According to ML-r²SCAN with hybrid band edges, an a-ZrTe₁.₇₁N₀.₁₉/GaN gate stack (remark: a learned potential made the glass; this method failed a lab check) has a conduction-edge offset (insulator relative to the semiconductor) of 0.8 eV.
At the ML-r²SCAN+rVV10 with HSE06 band edges level, nitrogen substituting for sulfur in SiSeS [Cmmm] (remark: further charges may be stable) shows a trap level Et − Ev (0/−1) of 1.1 eV.
According to ML-r²SCAN+rVV10, the (001) surface plane of Bi₂V₃O₈ [P4/n] has a VBM depth below vacuum of 3.9 eV.
According to ML-r2SCAN, BaSn₂ [P6₃/mmc] has a resistivity ρ at 300 K of 57 μΩ-cm.
At the ML-r2SCAN level, the (101) surface plane of dicalcium germanide [Pnma] (from the bulk band edges) shows a VBM depth below vacuum of 3.1 eV.
According to ML-r2SCAN, dilute-limit Si incorporation in hafnium [P6/mmm] has an E_sol relative to the pure solute element of -0.6 eV.
At the ML-r2SCAN level, crystalline Ru₃Ti deposited on a-Al₂O₃, with 2 interfacial O atoms per nm² (remark: a learned potential made the glass; this method failed a lab check) shows an effective work function (EWF) of 4.6 eV.
According to ML-r²SCAN+rVV10 with HSE06 band edges, LiTaO₃(11−20) covered by Zn(0001) has an Ec − EF at the interface of 0.8 eV.
At the ML-r2SCAN level, Ag₁₈RhN₆Se₅O₁₈ [P1] shows a compression modulus of 53 GPa.
At the ML-r2SCAN level, lithium strontium orthosilicate [Pnma] (remark: without LO-TO splitting) shows a highest phonon wavenumber at q = 0 (without LO–TO splitting) of 971 cm⁻¹.
At the ML-r²SCAN+rVV10 with HSE06 band edges level, germanium substituting for arsenic in arsenic trisulfide [P-1] (remark: further charges may be stable) shows a trap level Et − Ev (0/−1) of 0.9 eV.
According to ML-r²SCAN+rVV10, Ba₄Ra₄P₂At₅I₅ [P-3m1] has a me* of 0.5 mₑ.
At the ML-r²SCAN+rVV10 with HSE06 band edges level, a NiTe₂ contact to ML h-BN (remark: this method failed a lab check) shows an Ec − EF at the interface of 3.4 eV.
At the ML-r2SCAN level, CaYSi6 [P4/mmm] shows a bare plasma frequency ωpl of 5.1 eV.
According to an ML model of the study of a defect (r²SCAN+rVV10, against HSE06's band edges), a carbon-on-chlorine antisite in C₁₆H₁₀CdCl₂N₁₀S₂ [P-1] (remark: further charges may be stable) has a defect formation energy E_f (EF at midgap, most favorable chemical potentials) of 2.6 eV.
At the ML-r²SCAN+rVV10 level, P4/nmm LaOBr(001) on Fm-3m BaO(100) (remark: this method failed a lab check) shows a work of separation (WoS) of 0.3 J/m^2.
According to ML-r²SCAN+rVV10 with HSE06 band edges, a VS₂ contact to ML MoS₂ (remark: this method failed a lab check) has an Ec − EF at the interface of 1.3 eV.
At the ML-r²SCAN with HSE06's shift level, melt-quenched amorphous Si₃₀Sb₁₁Te₅₉ (remark: a learned potential made the glass; this method failed a lab check) shows a predicted Tauc optical gap of 1.1 eV.
According to ML-r2SCAN, Sc₈OsV₇O₃₂ [C2/m] has a predicted Eg of 1.0 eV.
According to ML-r2SCAN, GdAgRuGe₂ [I-4m2] has a compression modulus of 119 GPa.
According to ML-r2SCAN, Eu₂O₂S [I4/mmm] has a ΔHf of -2.9 eV/atom.
At the ML-r²SCAN+U level, the (010) surface plane of CeSnO₄ [C2/c] (from the bulk band edges) shows a VBM depth below vacuum of 7.4 eV.
At the ML-r²SCAN+rVV10 level, NbRh₃(111) (Pm-3m) on top of CaCN₂(01-12) (R-3m) (remark: this method failed a lab check) shows a work of separation (WoS) of 1.2 J/m^2.
At the ML-r²SCAN+rVV10 level, La5Th5Ge6 [P63/mcm] shows a modulus of rigidity of 37 GPa.